{"formula": "cubic magnesium oxide", "sg": "Fm-3m, cubic", "case": "substitutional F on the O site (FO)", "xc": "ML-r2SCAN", "remark": "further charges may be stable", "transition level above valence band (0/-1) [eV]": 6.4}
{"formula": "InAlAs₂(110) contacted by RhSn", "xc": "ML-r2SCAN with HSE06 band edges", "remark": "this method failed a lab check", "electron barrier [eV]": 0.6}
{"formula": "K2BeSnSe4", "sg": "I-42m", "xc": "ML-r2SCAN", "electronic permittivity by r2SCAN": 5.1}
{"formula": "amorphous Al48Hf29La23 oxide", "xc": "ML-r2SCAN with HSE06's shift", "remark": "a learned potential made the glass; this method failed a lab check", "estimated Tauc gap [eV]": 5.8}
{"formula": "LaAl0.25Y0.75O3/KTa0.5Nb0.5O3 on BaSnO3(001)", "xc": "an ML model of a dielectric-dependent hybrid + SOC", "remark": "this method failed a lab check", "hole barrier from the first layer into the second [eV]": -0.3}
{"formula": "CsNbO3", "sg": "Fd-3m", "xc": "ML-HSE06", "estimated band gap [eV]": 4.5}
{"formula": "FeNiSi", "sg": "Pnma", "case": "(001) surface", "xc": "an ML model of the study of adsorption in HSE06+D4 (starting from r2SCAN's structures)", "adsorption energy of CO by HSE06+D4 [eV]": -1.9}
{"formula": "tetragonal TiTl₂CrGa₂Au₁₆", "sg": "P4/mmm, tetragonal", "xc": "ML-r2SCAN", "bulk modulus [GPa]": 112}